Estimates, from a fitted model

# ML-estimated band gap [electronvolts]; ML-estimated Debye temperature [K]; ML-estimated shear modulus [GPa]
Ge3Co2O8: 3.15, 540, 72
ScSiTe2.6S0.4: 0.97, 200, 18
Zn3Mn2O7: 1.85, 474, 62
Ag2K6Se15Sn4Zn3: 1.83, 174, 12
CsSnCl0.34Br2.66: 1.86, 138, 9
CsMgAs: 1.28, 213, 16
Au0.97Cl0.03ORb3: 1.60, 144, 9
La4FeSbAsS10: 1.23, 262, 25
Hg0.25Na0.75Cl: 3.85, 212, 11
LaS0.71Se0.29I: 3.12, 178, 18
Ni0.6V0.4Se2: 0.26, 245, 28
Lu2FeAsO6: 2.08, 382, 58
Zn1.7Mn1.3O4 (I41/amd): 1.76, 481, 62
Sb0.5Bi0.5SeI: 1.42, 132, 11
Eu0.08La0.92CuSO: 2.86, 319, 45
In15Bi11S38: 1.41, 214, 21
K3RbSi3Se8: 2.79, 164, 8
LiLaSiSe4: 2.77, 227, 19
BaCuSe0.02S0.98F (P4/nmm): 3.20, 296, 32
Cd0.98Fe0.02O (C2/c): 2.44, 336, 46
Sn0.8Co0.2O2: 2.96, 521, 90
K2Pb(SeBr4)2 (R-3m): 2.23, 124, 6.3
Mo0.7W0.3O3: 2.71, 359, 43
Ga0.938In0.062As0.1Sb0.9: 0.63, 269, 33
KAl3Se5: 3.45, 204, 13
Ag5BiS4: 1.12, 156, 13
LiNb0.9Ta0.1Y0.0076O3: 3.85, 522, 64
Sn0.45Ge0.55Se: 0.95, 197, 17
Mn(BrO3)2: 2.60, 247, 16
calcium metaplumbate: 2.32, 380, 58
Ca2MgC2O7: 6.78, 517, 38
Ge0.07Te0.93Pb0.95S0.05: 0.34, 169, 23